Surrogate-model predictions

With ML-estimated HSE06, we obtain for one Mn atom in place of a host Hf atom with a single C interstitial as its nearest neighbour in monoclinic HfO2 in P21/c (remark: shallow levels aren't counted) a +2/-1 charge-state transition energy above the VBM of 3.37 eV.

Calculations on a complex of Be replacing a Si atom and Nb in place of one Si atom in ZrSiO4 in I41/amd with ML-estimated HSE06 (remark: shallow levels aren't counted) yield an energy of the -2/-3 transition above the valence band top of 6.18 eV.

Calculations on a vanadium interstitial neighboring nitrogen-site oxygen in wurtzite GaN with ML-predicted HSE (remark: shallow levels aren't counted) yield a (2+/+) CTL above the VBM of 2.22 eV.

Calculations on a Mg_Ga substitution next to Na substituting for Ga in InGaZnO4 in P2/m (an ordered alloy) with estimated HSE06 (remark: shallow levels aren't counted) yield a location of ε(-2/-3) above the valence band edge of 1.66 eV.

With ML-predicted HSE06, we obtain for the Ag-on-Ti substitution and the Be_i defect side by side in rutile TiO2 in P42/mnm (remark: shallow levels aren't counted) a ε(+1/-1) referenced to the valence band edge of 1 eV.

With estimated HSE06 hybrid DFT, we obtain for interstitial vanadium adjacent to substitutional oxygen in diamond cubic Si in Fd-3m (remark: shallow levels aren't counted) an E(0/-1) - E_VBM of 1.02 eV.

Calculations on Al on the Ga site next to Fe replacing a Ga atom in β-Ga2O3 with estimated HSE06 (remark: shallow levels aren't counted) yield a location of ε(+1/0) above the valence band edge of 0.67 eV.

With estimated HSE06, we obtain for a nearest-neighbor pair of a fluorine atom at an interstitial site and an Al_Si substitution in 4H-SiC (remark: shallow levels aren't counted) a thermodynamic 0/-2 level above the valence band of 1.59 eV.